Surrogate-model predictions

formula & functional & remark & ideal work of separation [J m⁻²] \\
\hline
Al$_3$Sc(111)/B-terminated MgB$_2$(10$\bar{1}$4) interface & estimated r2SCAN+rVV10 & this method has passed no lab check, and failed one on pairs that react & 1.94 \\
Cmcm CaTi2O4(001) on R-3 ZnGeO3(0001) & estimated r2SCAN+rVV10 & this method failed a lab check: work of separation & 1.98 \\
MoO$_2$(10$\bar{1}$) [P2$_1$/c] on top of MgAl$_2$O$_4$(111) [Fd$\bar{3}$m] & estimated r2SCAN+rVV10 & this method failed a lab check: work of separation & 1.53 \\
LaOF(100) [P4/nmm] on top of CrSBr(001) [Pmmn] & estimated r2SCAN+rVV10 & - & 0.32 \\
I4/mmm CsAuCl3(112) on Pnma Sr3SiO(100) & estimated r2SCAN+rVV10 & - & 1.94 \\
LaAlO$_3$(110) [Pm$\bar{3}$m] on top of CoAsS(010) [Pca2$_1$] & estimated r2SCAN+rVV10 & - & 0.89 \\
Mg(10$\bar{1}$1) [P6$_3$/mmc] on top of VB(010) [Cmcm] & estimated r2SCAN+rVV10 & - & 3.23 \\
MgPd(110) [Pm$\bar{3}$m] on top of Nb(100) [Im$\bar{3}$m] & estimated r2SCAN+rVV10 & - & 2.92 \\